{"compound": "KNbO3–La0.5Bi0.5Al0.5Ga0.5O3 heterointerface, coherently strained to (001)-oriented KTaO3", "method": "an ML model of a dielectric-dependent hybrid+SOC", "remark": "this method failed a lab check", "valence band discontinuity ΔE_v (positive if higher in KNbO3) [eV]": -0.35}
{"compound": "Ca0.5Pb0.5HfO3/KNbO3 on KTa0.25Nb0.75O3(001)", "method": "an ML model of a dielectric-dependent hybrid+SOC", "remark": "this method failed a lab check", "valence band discontinuity ΔE_v (positive if higher in Ca0.5Pb0.5HfO3) [eV]": 0.94}
{"compound": "LaAl0.75Sc0.25O3/Sr0.5Pb0.5TiO3 on PbHfO3(001)", "method": "an ML model of a dielectric-dependent hybrid+SOC", "remark": "this method failed a lab check", "valence band discontinuity ΔE_v (positive if higher in LaAl0.75Sc0.25O3) [eV]": -0.82}
{"compound": "β-Al0.75In0.5Ga0.75O3–β-Ga1.25Al0.75O3 heterointerface, coherently strained to (010)-oriented β-AlGaO3", "method": "an ML model of a dielectric-dependent hybrid+SOC", "remark": "this method failed a lab check", "valence band discontinuity ΔE_v (positive if higher in β-Al0.75In0.5Ga0.75O3) [eV]": 0.10}
{"compound": "Ag0.5K0.5TaO3–Pb0.5Sr0.5TiO3 heterointerface, coherently strained to (001)-oriented KNbO3", "method": "an ML model of a dielectric-dependent hybrid+SOC", "remark": "this method failed a lab check", "valence band discontinuity ΔE_v (positive if higher in K0.5Ag0.5TaO3) [eV]": -0.81}
{"compound": "PbHfO3–KSb0.75Nb0.25O3 heterointerface, coherently strained to (001)-oriented KNb0.25Sb0.75O3", "method": "an ML model of a dielectric-dependent hybrid+SOC", "remark": "this method failed a lab check", "valence band discontinuity ΔE_v (positive if higher in PbHfO3) [eV]": 1.36}
{"compound": "β-Al1.25In0.5Ga0.25O3/β-Al0.25In0.25Ga1.5O3 on β-Ga2O3(−201)", "method": "an ML model of a dielectric-dependent hybrid+SOC", "remark": "this method failed a lab check", "valence band discontinuity ΔE_v (positive if higher in β-Al1.25In0.5Ga0.25O3) [eV]": -0.03}
{"compound": "Na0.5K0.5SbO3–PbSnO3 heterointerface, coherently strained to (001)-oriented LaScO3", "method": "an ML model of a dielectric-dependent hybrid+SOC", "remark": "this method failed a lab check", "valence band discontinuity ΔE_v (positive if higher in K0.5Na0.5SbO3) [eV]": -0.86}
{"compound": "β-Al0.5In0.5GaO3/β-Al0.75In0.25GaO3 on β-Al1.25Ga0.75O3(−201)", "method": "an ML model of a dielectric-dependent hybrid+SOC", "remark": "this method failed a lab check", "valence band discontinuity ΔE_v (positive if higher in β-Al0.5In0.5GaO3) [eV]": 0.38}
{"compound": "β-AlGaO3–β-Al0.5In0.25Ga1.25O3 heterointerface, coherently strained to (010)-oriented β-Al1.25In0.25Ga0.5O3", "method": "an ML model of a dielectric-dependent hybrid+SOC", "remark": "this method failed a lab check", "valence band discontinuity ΔE_v (positive if higher in β-AlGaO3) [eV]": -0.13}
{"compound": "Ba0.5Sr0.5Hf0.5Sn0.5O3–Pb0.5Sr0.5HfO3 heterointerface, coherently strained to (001)-oriented SrTiO3", "method": "an ML model of a dielectric-dependent hybrid+SOC", "remark": "this method failed a lab check", "valence band discontinuity ΔE_v (positive if higher in Ba0.5Sr0.5Hf0.5Sn0.5O3) [eV]": -1.39}
{"compound": "NaSbO3–Pb0.5Ca0.5SnO3 heterointerface, coherently strained to (001)-oriented AgSbO3", "method": "an ML model of a dielectric-dependent hybrid+SOC", "remark": "this method failed a lab check", "valence band discontinuity ΔE_v (positive if higher in NaSbO3) [eV]": -1.62}